These calculated values have been blurred a little, so none is exact

Crystal & Symmetry & System & Functional & Remark & Result \\
\hline
3C-SiC & F-43m, cubic & B–B defect pair (BC–BC) & approximate hybrid DFT (HSE06) & - & binding energy (positive if they attract) (B_C(-1) + B_C(0) → B_C–B_C(-1)) 0.59 eV \\
GaN & - & O–Fe defect pair (ON–FeGa) & approximate hybrid DFT (HSE06) & - & binding energy (positive if they attract) (Fe_Ga(0) + O_N(+1) → Fe_Ga–O_N(+1)) 0.14 eV \\
HfO2 & Pca21 & Si on Hf's site next to Ti on Hf's site & approximate hybrid DFT (HSE06) & - & transition level above valence band (0/-1) 3.63 eV \\
α-Al2O3 & - & O self-interstitial (O(i)) & approximate hybrid DFT (HSE06) & - & transition level above valence band (0/-2) 3.98 eV \\
beta-Ga2O3 & C2/m, monoclinic & vacancy–Ca defect pair (VO–CaGa) & approximate hybrid DFT (HSE06) & - & transition level above valence band (+1/-1) 3.49 eV \\
AlN & - & Ti–C defect pair (TiAl–CN) & approximate hybrid DFT (HSE06) & at or just beyond a band edge in HSE06 & transition level above valence band (-1/-2) 6.13 eV \\
c-BN & - & H–Be defect pair (H(i)–Be(B)) & approximate hybrid DFT (HSE06) & - & binding energy (positive if they attract) (between neutral defects) 6.22 eV \\